Machine-learning estimates, not calculations

* monoclinic HfO2, first-neighbour pair formed by one Si atom in place of a host Hf atom and an interstitial Co atom: estimated HSE06 (remark: shallow levels aren't counted) +3/+2 charge-state transition energy above the VBM 1.54 eV
* 4H-SiC [P63mc], O atom occupying a C site beside In substituting for C: surrogate HSE06 binding energy (positive if they attract) (Fermi level at mid-gap) 1.73 eV